Output of a DFT surrogate for known or invented materials (not calculations):

With ML-r²SCAN, we obtain for tetragonal Hf8AgAu3 in P4/mmm, No. 123 a formation energy of -0.38 eV/atom. Calculations on tetragonal Ba2AuIn4Ga3 in P-4m2, No. 115 with ML-r²SCAN yield a formation energy of -0.50 eV/atom. Calculations on cubic Sc3MnGe6 in P2_13, No. 198 with ML-GGA-PBEsol yield a formation energy of -0.52 eV/atom. With ML-r²SCAN, we obtain for SrCaZn3RuSn2 in P4/mmm a formation energy of -0.38 eV/atom.